Within ML-HSE, substitutional nickel on the antimony site (Ni_Sb) in Na₃Zn₄Si₄Sb₆As₃ (#9) (remark: further charges may be stable) is found to have an E(0/-1) - E_VBM of 0.1 eV.